# Neural-network predictions (not calculations)

Within ML-r2SCAN+D3, a-Ge0.4Se0.38Te0.22 (remark: a learned potential made the glass) is found to have a formation energy of -0.08 eV/atom.